Rough figures, taken from calculations and perturbed at random.

For the carbon–lutetium complex (C_O–Lu_Hf) in m-HfO2, we find the approximate HSE pair binding energy for neutral defects (energy released on pairing) to be 3.7 eV.
Method: approximate HSE; property: pair binding energy for neutral defects (energy released on pairing); structure: the beryllium–silicon complex (Be_C–Si_C) in diamond (C); value: about 2.94 eV.
The value we adopt for the approximate HSE pair binding energy for neutral defects (energy released on pairing) of La on Zr's site next to Nb on Zr's site in monoclinic ZrO2 (P21/c) is about 3.14 eV.
Checked the approximate HSE pair binding energy for neutral defects (energy released on pairing) for the cadmium–phosphorus complex (Cd_In–P_In) in cubic InP (F-43m, cubic) and got 1.25 eV.
Result for the carbon–vacancy complex (C_N–V_N) in wurtzite GaN (P6_3mc, hexagonal), approximate HSE level, pair binding energy for neutral defects (energy released on pairing): about 2.7 eV.
Next is the fluorine–gallium complex (F_O–Ga_Zr) in m-ZrO2, where approximate HSE puts the pair binding energy for neutral defects (energy released on pairing) at 4.81 eV.
Using approximate HSE, we find that the pair binding energy for neutral defects (energy released on pairing) for the fluorine–phosphorus complex (F_C–P_Si) in 4H-SiC is about 2.35 eV.
For reference, the approximate HSE pair binding energy for neutral defects (energy released on pairing) for the carbon–silicon complex (C_As–Si_Al) in zinc-blende AlAs (F-43m, cubic) is about 2.6 eV.
Estimated pair binding energy for neutral defects (energy released on pairing) for the arsenic–oxygen complex (As_Si–O_i) in 4H-SiC (P6_3mc, hexagonal) (approximate HSE): about 0.0 eV.
For the gold–gallium complex (Au_Si–Ga_Si) in c-Si, the pair binding energy for neutral defects (energy released on pairing) at the approximate HSE level of theory is about 1.42 eV.
The pair binding energy for neutral defects (energy released on pairing) for a vacancy of O next to interstitial H in HfSiO4 (I41/amd), according to approximate HSE, is 2.32 eV.
Next is the fluorine–fluorine complex (F_O–F_O) in wurtzite BeO (P6_3mc, hexagonal), where approximate HSE puts the pair binding energy for neutral defects (energy released on pairing) at 2.49 eV.
In approximate HSE, the pair binding energy for neutral defects (energy released on pairing) associated with S on N's site next to Sc on Al's site in wurtzite AlN (P63mc) is about -0.30 eV.
Here the pair binding energy for neutral defects (energy released on pairing) for Ge on La's site next to interstitial H in hexagonal La2O3 (P-3m1) (remark: the host may rearrange around Ge_La–H_i(0)) is given by approximate HSE as about 3.2 eV.
As for the vacancy–hydrogen complex (V_N–H_i) in sinoite (Si2N2O) (remark: v_N–H_i(0) can rearrange into a lower defect; v_N–H_i can rearrange into a lower defect; v_N(0) can rearrange into a lower defect; v_N can rearrange into a lower defect), the pair binding energy for neutral defects (energy released on pairing) with approximate HSE comes out at about 3.5 eV.
The approximate HSE result for the pair binding energy for neutral defects (energy released on pairing) of O on S's site next to a vacancy of W in 2H-WS2 (P63/mmc) is 0.00 eV.
The approximate HSE data give the pair binding energy for neutral defects (energy released on pairing) for the aluminum–germanium complex (Al_Si–Ge_Si) in beta-Si3N4 (P6_3/m, hexagonal) as about 0.3 eV.
Turning to the germanium–titanium complex (Ge_Ga–Ti_Ga) in beta-Ga2O3 (C2/m, monoclinic), the approximate HSE pair binding energy for neutral defects (energy released on pairing) amounts to about 0.06 eV.
